Learned estimates of DFT results for real and hypothetical materials

ML-r2SCAN+rVV10 with HSE06 band edges run on monolayer WSSe (S side down) on Au(111) (remark: this method failed a lab check) finished: electron Schottky barrier = 0.62 eV
ML-r2SCAN+rVV10 with HSE06 band edges run on single-layer α-In2Se3 (octahedral In down) supported on TaS2 (remark: this method failed a lab check) finished: electron Schottky barrier = 0.65 eV
ML-r2SCAN+rVV10 with HSE06 band edges run on single-layer BiOCl supported on Pd(111) (remark: this method failed a lab check) finished: electron Schottky barrier = 0.07 eV
ML-r2SCAN+rVV10 with HSE06 band edges run on monolayer PtSe2 on TiTe2 (remark: this method failed a lab check) finished: electron Schottky barrier = 0.89 eV
ML-r2SCAN+rVV10 with HSE06 band edges run on single-layer ZrNCl supported on CuZn(110) (remark: this method failed a lab check) finished: electron Schottky barrier = 0.26 eV
ML-r2SCAN+rVV10 with HSE06 band edges run on single-layer HfS2 supported on In(001) (remark: this method failed a lab check) finished: electron Schottky barrier = 0.27 eV
ML-r2SCAN+rVV10 with HSE06 band edges run on single-layer BiOI supported on Pt3Sn(111) (remark: this method failed a lab check) finished: electron Schottky barrier = 0.02 eV
ML-r2SCAN+rVV10 with HSE06 band edges run on single-layer phosphorene supported on 1T-TaS2 (remark: this method failed a lab check) finished: electron Schottky barrier = 1.18 eV
ML-r2SCAN+rVV10 with HSE06 band edges run on single-layer Bi2Te3 supported on As(01-12) (remark: this method failed a lab check) finished: electron Schottky barrier = -0.53 eV
ML-r2SCAN+rVV10 with HSE06 band edges run on single-layer SnO supported on ZrSiSe (remark: this method failed a lab check) finished: electron Schottky barrier = 2.33 eV
ML-r2SCAN+rVV10 with HSE06 band edges run on monolayer MoSi2N4 on Sb(0001) (remark: this method failed a lab check) finished: electron Schottky barrier = 0.59 eV
ML-r2SCAN+rVV10 with HSE06 band edges run on single-layer α-In2Se3 (octahedral In down) supported on Ni(111) (remark: this method failed a lab check) finished: electron Schottky barrier = -0.32 eV